Surrogate-model predictions

* HfO2 (Pca21), In on Hf's site next to Se on O's site: ML-estimated HSE06 (remark: shallow levels aren't counted) thermodynamic +5/+3 level above the valence band 0.81 eV